Surrogate-model predictions

crystal; functional; remark; work of separation [J/m²]
YCu₅ (101̄0) on top of Rb₂Se₃ (110); estimated r2SCAN+rVV10; this method failed a lab check: work of separation; 2
MnPt (110) on top of MoGe₂ (001); estimated r2SCAN+rVV10; -; 3.2